Q: What does ML-GW (G₀W₀@HSE06) give for Ge3SSe2 (C2/m)?
A: The estimated band gap is 0.39 eV.

Task: estimate the ML-r2SCAN with hybrid band edges result for amorphous Be2Nd2O5 on monolayer WSe2 (remark: a learned potential made the glass; this method failed a lab check; 4f levels left out).
Answer: electron barrier 2.94 eV

Task: estimate the ML-r2SCAN+rVV10 result for a ZrC(100) contact to monolayer PdS2.
Answer: unrelaxed work of separation 0.81 J/m²

Q: What does ML-HSE06 with spin–orbit coupling give for a Si1−xGex (x = 0.875)/Si1−xGex (x = 0.25) heterostructure on Si(110) (remark: this method failed a lab check)?
A: The hole barrier from the first layer into the second is 0.68 eV.

Q: What does ML-r2SCAN+U give for Sr4CoO6 (strontium cobalt oxide) (R-3c) (remark: without LO-TO splitting)?
A: The highest zone-center phonon is 531 cm⁻¹.

Q: What does ML-r2SCAN on a learned potential's paths give for O migration by the vacancy mechanism in B2O3 (P21/m) (charge: -2, path: the easiest)?
A: The migration barrier is 1.54 eV.

Task: estimate the ML-DFT-r2SCAN result for the (10-12) surface of V2Na2H3 (vanadium sodium hydride) (P-3m1).
Answer: work function 2.78 eV

Q: What does ML-r2SCAN with HSE06 band edges give for Ru(O) in barium tetragermanate-type BaSi4O9 (P321) (under the most favorable growth conditions for the defect) (remark: further charges may be stable)?
A: The formation energy with Fermi level in mid gap is 3.79 eV.

Q: What does ML-DFT-r2SCAN give for Mn2Rh4NbGe (R-3m)?
A: The estimated band gap is 0.00 eV.

Q: What does ML-r2SCAN+rVV10 give for lithium gallium telluride (P-4m2) (remark: without LO-TO splitting)?
A: The highest zone-center phonon is 356 cm⁻¹.

Task: estimate the ML-DFT-r2SCAN result for Ta6NbW3 (P4/mmm).
Answer: shear modulus 61 GPa

Q: What does ML-HSE06 with spin–orbit coupling give for an AlSb/AlAs1−xSbx (x = 0.6875) heterostructure on InAs0.6875Sb0.3125(001) (remark: this method failed a lab check)?
A: The hole barrier from the first layer into the second is 0.01 eV.

Task: estimate the ML-DFT-r2SCAN result for the Al2O3–Mo3Pb interface (remark: a learned potential made the glass).
Answer: unrelaxed work of separation 0.49 J/m²

Q: What does ML-DFT-r2SCAN give for amorphous Co0.68W0.11Zr0.04B0.17 alloy (remark: a learned potential made the glass; the modulus is about 15% above a fully relaxed glass's)?
A: The Young's modulus is 184 GPa.

Task: estimate the ML-r2SCAN+rVV10 result for K8Na3Nb4AgS16 (Fddd) (remark: without LO-TO splitting).
Answer: highest zone-center phonon 461 cm⁻¹

Task: estimate the ML-r2SCAN+rVV10 with HSE06 band edges result for a FeNi3(111) (Pm-3m)/Ga2O3(0001) (R-3c) stack (remark: this method failed a lab check).
Answer: electron barrier 1.51 eV

Q: What does ML-r2SCAN+U give for Co3Ga5Sc2Mg10O25 (Cmc2_1)?
A: The estimated band gap is 2.51 eV.

Task: estimate the ML-DFT-r2SCAN result for the Al2O3–W3Cr interface (remark: a learned potential made the glass; this method failed a lab check).
Answer: effective work function 4.05 eV

Q: What does ML-r2SCAN+rVV10 and HSE06 give for RbBe2SnI8 (Pbcm)?
A: The electronic permittivity is 4.51.

Task: estimate the ML-HSE06 with spin–orbit coupling result for an InxAl1−xP (x = 0.6875)/Hg0.25Zn0.75S0.5Se0.5 heterostructure on Si0.75Ge0.25(001) (remark: this method failed a lab check).
Answer: electron barrier from the first layer into the second -0.54 eV

Q: What does ML-r2SCAN+rVV10 give for K6Y4Bi8S21 (potassium yttrium bismuth sulfide) (P-1)?
A: The bulk modulus is 40.7 GPa.

Task: estimate the ML-DFT-r2SCAN result for potassium phosphide (P6_3/mmc).
Answer: static dielectric constant 12.3

Task: estimate the ML-r2SCAN+U+rVV10 result for BaLa2ZnO5 (barium lanthanum zinc oxide) (I4/mcm) (for T = 300 K).
Answer: isotopically pure lattice thermal conductivity 2.75 W/(m K)

Q: What does ML-HSE06+D3 give for CuAg3TeP (P2_1/m)?
A: The estimated band gap is 0.00 eV.